Output of a DFT surrogate (not calculations):

1. FeB2 (P6/mmm): ML-GGA-PBEsol resistivity ρ at 300 K 33.0 μΩ cm
2. ZrCr3B48 (Cmc2_1): ML-PBEsol + SOC resistivity ρ at 300 K 66 μΩ cm